Surrogate-model predictions

wurtzite BeO (P63mc), B on Be's site next to Zr on Be's site
functional: ML-HSE06 hybrid DFT
binding energy (positive if they attract) (Fermi level at the conduction band's bottom): 0.51 eV